A fitted model's guesses

We ran ML-DFT (r2SCAN) on a (11-22)-oriented surface of CaAs2O6 (P-31m, no. 162) and found that its ionization potential is 7.27 eV.
When a (101)-oriented surface of PdSb2O6 (Pnma, no. 62) is calculated with ML-DFT (r2SCAN), the ionization potential is 6.01 eV.
When a (11-2)-oriented surface of Rb3Lu2Te10Rh3Pb (P2/m, no. 10) is calculated with ML-DFT (r2SCAN), the ionization potential is 4.28 eV.
We ran ML-r2SCAN+rVV10 on the (001) surface of Sr3ScGaN4 (Pnna) and found that its ionization potential is 2.64 eV.
We ran ML-r2SCAN+D4 on a (20-1)-oriented surface of ordered CuSn0.5Ge1.5S9 (Pm, no. 6) and found that its ionization potential is 5.59 eV.
We ran ML-DFT (r2SCAN) on the (021) surface of BaSb2O(BO3)2 (Cmcm) and found that its ionization potential is 5.85 eV.
We ran ML-DFT (r2SCAN) on a (001)-oriented surface of Na2B4O7 (P-1, no. 2) and found that its ionization potential is 6.25 eV.
We ran ML-r2SCAN+rVV10 on a (102)-oriented surface of LiZn2InTe4 (I-42m, no. 121) and found that its ionization potential is 5.51 eV.
We ran ML-DFT (r2SCAN) on a (0001)-oriented surface of RbBe2(AlO3)F2 (R32, no. 155) and found that its ionization potential is 5.09 eV.
When a (100)-oriented surface of Zn2GaAsN4 (Pmn21, no. 31) is calculated with ML-DFT (r2SCAN), the ionization potential is 5.63 eV.
When a (100)-oriented surface of K4InGeBr6Cl3 (I4mm, no. 107) is calculated with ML-r2SCAN+rVV10, the ionization potential is 5.82 eV.
When the (010) surface of BaMo2O7 (Cc) is calculated with ML-DFT (r2SCAN), the ionization potential is 7.39 eV.
We ran ML-r2SCAN+rVV10 on a (101)-oriented surface of Zn6GeSi2Se12 (I-42m, no. 121) and found that its ionization potential is 5.89 eV.
We ran ML-DFT (r2SCAN) on a (100)-oriented surface of Rb3Al3OSe5 (P-1, no. 2) and found that its ionization potential is 4.56 eV.
When a (001)-oriented surface of EuHf2GeSbO9 (P-1, no. 2) is calculated with ML-DFT (r2SCAN), the ionization potential is 5.66 eV.
When a (210)-oriented surface of orthorhombic RbClO4 is calculated with ML-DFT (r2SCAN), the ionization potential is 7.84 eV.
We ran ML-DFT (r2SCAN) on the (100) surface of C7H4BrN3O2 (P21/c) and found that its ionization potential is 5.94 eV.
We ran ML-r2SCAN+rVV10 on a (010)-oriented surface of Sc2O(SeO3)2 (Imm2, no. 44) and found that its ionization potential is 6.75 eV.
When a (001)-oriented surface of BaMoO4 (I41/a, no. 88) is calculated with ML-DFT (r2SCAN), the ionization potential is 7.14 eV.
We ran ML-DFT (r2SCAN) on a (100)-oriented surface of Bi2MgSe4 (Fd-3m, no. 227) and found that its ionization potential is 5.49 eV.
When a (100)-oriented surface of NaB3O5 (Pna21, no. 33) is calculated with ML-DFT (r2SCAN), the ionization potential is 6.70 eV.
When the (001) surface of LiClF4 (P4/nmm) is calculated with ML-DFT (r2SCAN), the ionization potential is 8.12 eV.
When a (110)-oriented surface of Na2KLaH6 (Fm-3m, no. 225) is calculated with ML-DFT (r2SCAN), the ionization potential is 4.82 eV.
When a (010)-oriented surface of Gd2Al2FeBO9 (C2/c, no. 15) is calculated with ML-r2SCAN+U, the ionization potential is 5.90 eV.
When a (211)-oriented surface of CsZn2InTe4 (I-42m, no. 121) is calculated with ML-r2SCAN+rVV10, the ionization potential is 4.95 eV.
When a (10-2)-oriented surface of Be4NbAl7P2N14 (P21, no. 4) is calculated with ML-DFT (r2SCAN), the ionization potential is 3.99 eV.
When a (01-12)-oriented surface of KAlO2 (R-3m, no. 166) is calculated with ML-DFT (r2SCAN), the ionization potential is 3.40 eV.
We ran ML-DFT (r2SCAN) on the (110) surface of AlN (Fm-3m) and found that its ionization potential is 5.07 eV.
We ran ML-DFT (r2SCAN) on a (10-1)-oriented surface of YSc2Ge6SbTe12 (P-1, no. 2) and found that its ionization potential is 4.93 eV.
When a (0001)-oriented surface of BS (P63/mmc, no. 194) is calculated with ML-DFT (r2SCAN), the ionization potential is 5.83 eV.
When the (10-2) surface of LiGdP2S6 (P-1) is calculated with ML-DFT (r2SCAN), the ionization potential is 6.38 eV.
We ran ML-DFT (r2SCAN) on a (110)-oriented surface of LiBa4Al2B8O18Br3 (P42nm, no. 102) and found that its ionization potential is 5.93 eV.